Properties predicted by machine learning for known or invented materials.

TaRh3 on Si(001) was studied in ML-r2SCAN with HSE06 band edges (remark: this method failed a lab check), where its n-type SBH equals 0.6 eV. Within ML-r2SCAN with HSE06 band edges, AlN(0001) with a PdSn overlayer (remark: this method failed a lab check) is found to have an n-type SBH of 2.6 eV. Within ML-r2SCAN with HSE06 band edges, β-Ga<sub>2</sub>O<sub>3</sub>(001) with a TaSi<sub>2</sub> overlayer (remark: this method failed a lab check) is found to have an n-type SBH of 0.4 eV. BP(001) with a Hf<sub>2</sub>Si overlayer was studied in ML-r2SCAN with HSE06 band edges (remark: this method failed a lab check), where its n-type SBH equals 0.9 eV. Within ML-r2SCAN with HSE06 band edges, TaB2 on Si(111), with segregated Ge (remark: this method failed a lab check) is found to have an n-type SBH of 0.5 eV. Within ML-r2SCAN with HSE06 band edges, Si(110) with a PtSn overlayer, with segregated Al (remark: this method failed a lab check) is found to have an n-type SBH of 0.7 eV. Within ML-r2SCAN with HSE06 band edges, Sc2Pt on SiGe(110) (remark: this method failed a lab check) is found to have an n-type SBH of 0.5 eV. YZn on InP(001) was studied in ML-r2SCAN with HSE06 band edges (remark: this method failed a lab check), where its n-type SBH equals 0.1 eV. Within ML-r2SCAN with HSE06 band edges, AlN(0001) with a TiPdGe overlayer (remark: this method failed a lab check) is found to have an n-type SBH of 2.8 eV. Within ML-r2SCAN with HSE06 band edges, c-BN(110) with a Cu<sub>2</sub>Sb overlayer (remark: this method failed a lab check) is found to have an n-type SBH of 2.5 eV. SiGe(110) with a Nb<sub>3</sub>Ir overlayer was studied in ML-r2SCAN with HSE06 band edges (remark: this method failed a lab check), where its n-type SBH equals 0.6 eV. Within ML-r2SCAN with HSE06 band edges, Ga<sub>2</sub>AsP(110) with a TaPd<sub>2</sub> overlayer (remark: this method failed a lab check) is found to have an n-type SBH of 1.0 eV. Within ML-r2SCAN with HSE06 band edges, α-Ga<sub>2</sub>O<sub>3</sub>(11-20) with a MoB overlayer (remark: this method failed a lab check) is found to have an n-type SBH of 0.4 eV. Within ML-r2SCAN with HSE06 band edges, BP(001) with a MoIr overlayer (remark: this method failed a lab check) is found to have an n-type SBH of 1.2 eV. Within ML-r2SCAN with HSE06 band edges, ZrSi2 on AlGaN2(0001) (remark: this method failed a lab check) is found to have an n-type SBH of 1.1 eV. AlGaAs<sub>2</sub>(110) with a CoSn<sub>2</sub> overlayer was studied in ML-r2SCAN with HSE06 band edges (remark: this method failed a lab check), where its n-type SBH equals 1.0 eV.